These notes report only estimates from a machine-learned model of what the named methods would give, not calculations or measurements. Some random noise has been added.

System: Os(0001) deposited over 1.3e15 Si atoms per square centimetre on Ga2O3(100) (β-gallia type) (remark: not checked against measurements); functional: ML-estimated r2SCAN; interfacial work of separation: about 0.1 J m-2.
Entry for the Rh(111)/ZrO2(-111) (baddeleyite type) interface after the addition of 0.80 ML of S (remark: this method failed a lab check: a work of adhesion's change between two substrates): ML-estimated r2SCAN+rVV10 relaxed work of adhesion = 0.40 J m-2.
For Cu(111) on Co2Si-structured Ni2Si(210) with F at 6.4 atoms per nm² between them (remark: this method has passed no lab check, and failed one on pairs that react), the work of separation at the ML-estimated r2SCAN+rVV10 level of theory is 1.5 J m-2.
Modelling lithium niobate-structured LiTaO3(10-10) coated with Au(111), with S impurities at 1.1e15 cm⁻² at the boundary (remark: this method failed a lab check: a work of adhesion's change between two substrates) with ML-estimated r2SCAN+rVV10, one finds that the work of separation is 0.4 J m-2.
According to ML-estimated r2SCAN+rVV10, the relaxed interfacial work of separation for a layer of Cr(110) on a substrate of matlockite-structured LaOBr(001) with 6.8e14 atoms/cm² of Mg sandwiched between them (remark: this method failed a lab check: a work of adhesion's change between two substrates) equals about 0.5 J m-2.
The ML-estimated r2SCAN+rVV10 data give the interfacial work of separation for the W(110)/δ-MoN-structured MoN(10-11) boundary decorated with Cl at an areal density of 4.7 nm^-2 (remark: this method has passed no lab check, and failed one on pairs that react) as about 0.98 J m-2.
Our ML-estimated r2SCAN estimate of the work of adhesion (energy per area to part the interface into relaxed surfaces, leaving the impurity where the energy is lower) for an interface holding a sheet density of 2.6e14 Cl atoms per cm² between Cu(001) and zircon-structured HfSiO4(101) (remark: not checked against measurements) is 0.2 J m-2.
The short answer is that the ML-estimated r2SCAN+rVV10 work of adhesion (energy per area to part the interface into relaxed surfaces, leaving the impurity where the energy is lower) for an interface holding H at 0.86 monolayer coverage between Mo(110) and ζ-Fe2N-structured W2C(111) (remark: this method has passed no lab check, and failed one on pairs that react) is 3.2 J m-2.
In the ML-estimated r2SCAN+rVV10 description of In(101) on anti-anatase-structured Mo2N(100) with F impurities at 3.0e14 cm⁻² trapped beneath the film (remark: this method has passed no lab check, and failed one on pairs that react), the relaxed interfacial work of separation is 1.69 J m-2.
ML-estimated r2SCAN | RuAl(110) in contact with WC-terminated ζ-Fe2N-structured W2C(110) across an interface containing 0.58 ML of C (remark: not checked against measurements) | interfacial work of separation (both surfaces relaxed, impurity retained by the one that binds it more strongly) | 3.0 J m-2
The predicted interfacial work of separation for the TiAl(101)/Pd-terminated delafossite-structured PdCoO2(0001) boundary decorated with a sheet density of 8.8e14 O atoms per cm² (remark: not checked against measurements), using ML-estimated r2SCAN, is 3.2 J m-2.
The ML-estimated r2SCAN+rVV10 prediction for the interfacial work of separation of the Zn(0001)/CrB-structured NbB(111) junction incorporating 1/3 ML of O (remark: this method has passed no lab check, and failed one on pairs that react) is about 1.2 J m-2.
This section concerns Re-terminated rhenium diboride-structured ReB2(0001) covered first with Mg impurities at 1.1e15 cm⁻² and then with RuAl(110) (remark: not checked against measurements), whose relaxed adhesion energy (work per area to split the interface, minimized over which surface keeps the impurity) in ML-estimated r2SCAN is about 2.94 J m-2.
Using ML-estimated r2SCAN+rVV10, we find that the relaxed adhesion energy (work per area to split the interface, minimized over which surface keeps the impurity) for the W(110)/N-terminated TaN(11-21) (ε-TaN type) stack with 3.6e14 atoms/cm² of Ti between the layers (remark: this method has passed no lab check, and failed one on pairs that react) is 3.26 J m-2.
Using ML-estimated r2SCAN+rVV10, we find that the work of separation for In(101)/rock salt-structured ZrC(110) with 1.1e15 atoms/cm² of H between film and substrate (remark: this method has passed no lab check, and failed one on pairs that react) is 1.1 J m-2.
